Formula  Space group  Functional  Remark  Result
Sc$_{40}$In$_9$Ge$_6$Pd$_2$Pt$_3$  P$\bar{6}$  ML-r²SCAN  -  bulk modulus K 80 GPa
In0.5Al0.5As/In0.5Ga0.5As0.875Sb0.125 on InP(001)  -  ML-HSE06 + spin-orbit coupling  this method failed a lab check  valence band offset E$_v$(In$_{0.5}$Al$_{0.5}$As) − E$_v$(In$_{0.5}$Ga$_{0.5}$As$_{0.875}$Sb$_{0.125}$) -0.45 eV
B$_{0.7}$Dy$_{0.3}$O$_{1.5}$/GaN insulator-semiconductor interface  -  ML-r2SCAN with hybrid band edges  a learned potential made the glass; this method failed a lab check; 4f levels left out  conduction-edge offset (B$_{0.7}$Dy$_{0.3}$O$_{1.5}$ minus GaN) 3.42 eV
Nb$_4$Mn$_5$In  P4/mmm  ML-r²SCAN  -  ΔH$_f$ 0.00 eV per atom